Q: What does ML-r2SCAN meta-GGA give for Ca2Au2Sn (C2/c)?
A: The estimated electronic band gap is 0.0 eV.

Task: estimate the ML-r2SCAN meta-GGA result for PdVMn2As4 (P-6m2).
Answer: Drude plasma frequency 3.3 eV

Task: estimate the ML-r²SCAN with HSE06's shift result for amorphous Hf59Zr32Ta9 oxide (remark: a learned potential made the glass; this method failed a lab check).
Answer: estimated E_Tauc 5.1 eV

Task: estimate the ML-r2SCAN meta-GGA result for hafnium aluminum tantalum oxide glass (Al/(Hf+Al+Ta) = 0.37, Ta/(Hf+Al+Ta) = 0.04) (remark: a learned potential made the glass).
Answer: ε(0) 16

Task: estimate the ML-r²SCAN with hybrid band edges result for a-Al0.7Mg0.3O1.35 on monolayer MoSe2 (remark: a learned potential made the glass; this method failed a lab check).
Answer: CBO (insulator relative to the semiconductor) 2.2 eV

Q: What does ML-r²SCAN+rVV10 give for Ag3TeSe3Cl (R3m)?
A: The estimated electronic band gap is 1.1 eV.

Q: What does ML-HSE06 + SOC give for the In0.5Ga0.5As0.3125Sb0.6875/AlxGa1−xSb (x = 0.6875) heterojunction (substrate: In0.25Al0.75Sb(001)) (remark: this method failed a lab check)?
A: The ΔE_v (first layer relative to the second layer) is 0.2 eV.

Task: estimate the ML-r2SCAN meta-GGA result for V5Os6Ir (Immm).
Answer: formation enthalpy -0.3 eV atom⁻¹

Q: What does ML-r²SCAN+U give for FeTi2VO6 (P1) (remark: without LO-TO splitting)?
A: The highest optical phonon frequency at Γ is 673 cm^-1.

Q: What does ML-r2SCAN meta-GGA give for BaWSeO5Cl2 (P21/c)?
A: The total (electronic + ionic) dielectric constant is 14.

Q: What does ML-HSE06 hybrid DFT give for Rb5F7 (P-1)?
A: The ion-clamped dielectric constant is 2.0.

Task: estimate the ML-r²SCAN+rVV10 with HSE06 band edges result for CaCN2(01-12)/Ca4As2O(001).
Answer: ΔE_v (film relative to the substrate) -2.3 eV

Task: estimate the ML-r²SCAN+rVV10 result for AsVO5 (P2_12_12_1).
Answer: total (electronic + ionic) dielectric constant 10

Q: What does ML-r²SCAN+rVV10 give for P63/mmc Sr(0001) on I41/a NbO2(101) (remark: this method failed a lab check)?
A: The ideal work of separation is 1.9 J m⁻².

Task: estimate the ML model of an optimally tuned hybrid with spin-orbit coupling result for dibarium pyrophosphate (P2_1/c).
Answer: estimated electronic band gap 9.0 eV

Task: estimate the ML-r2SCAN meta-GGA result for Ta7Tl2C6 (P-3m1).
Answer: Drude plasma frequency 3.8 eV

Task: estimate the ML-r2SCAN meta-GGA result for LiBeFeS3 (C2).
Answer: incompressibility 54 GPa

Task: estimate the ML-r²SCAN+rVV10 result for a film of LiTa3O8(110) on Ir2Si(001) (remark: this method failed a lab check).
Answer: ideal work of separation 1.3 J m⁻²

Task: estimate the ML-r²SCAN+rVV10 result for Zr2B (R-3m).
Answer: formation enthalpy -0.5 eV atom⁻¹

Q: What does ML-r2SCAN meta-GGA give for BaAgZn (P-6m2)?
A: The electrical resistivity at 300 K is 27 μΩ·cm.

Q: What does an ML model of a learned potential give for Ge–As–Te–S glass (28 at.% Ge, 17 at.% As, 26 at.% Te and 29 at.% S)?
A: The density (d) is 4.2 g cm⁻³.

Q: What does ML-r²SCAN+U and HSE06 give for KLiF4 (P2_1/c)?
A: The total (electronic + ionic) dielectric constant is 8.

Q: What does ML-r2SCAN meta-GGA give for InB2P4O16 (P-1)?
A: The hole mass is 13 mₑ.

Q: What does ML-r2SCAN meta-GGA give for the (01-12) surface of Zr2W3Au4 (P-3m1)?
A: The electron work function is 4.4 eV.

Q: What does ML-r²SCAN+D3 give for Ge–Si–Te–Se glass (12 at.% Ge, 5 at.% Si, 71 at.% Te and 12 at.% Se) (remark: a learned potential made the glass)?
A: The energy of formation is 0.0 eV atom⁻¹.

Task: estimate the ML-r²SCAN+rVV10 with HSE06 band edges result for CdSiAs2(101)/Mg2NF(001).
Answer: ΔE_v (film relative to the substrate) 1.0 eV

Task: estimate the ML model of a dielectric-dependent hybrid + SOC result for the SrSnO3/LaxY1−xScO3 (x = 0.5) heterojunction (substrate: NaTa0.75Sb0.25O3(001)) (remark: this method failed a lab check).
Answer: ΔE_v (first layer relative to the second layer) -0.9 eV

Task: estimate the ML-r2SCAN meta-GGA result for the (101) surface of SmReRu (Imma).
Answer: electron work function 2.5 eV

Task: estimate the ML-HSE06 hybrid DFT result for antisite Cd on the In sublattice in CdIn4P4Se (R3m) (remark: further charges may be stable).
Answer: acceptor level (0/−) above E_v 0.0 eV

Task: estimate the ML-HSE06 hybrid DFT result for Li24Pa7WS28 (C2).
Answer: estimated electronic band gap 1.2 eV

Task: estimate the ML-r2SCAN meta-GGA result for a neutral vacancy on the Al sublattice in LaTh3Al4 (R-3m) (Al-rich conditions).
Answer: E_form 1.4 eV

Task: estimate the ML-DFT (PBEsol) result for MgZr5TiC2N5 (R3m).
Answer: shear modulus μ 176 GPa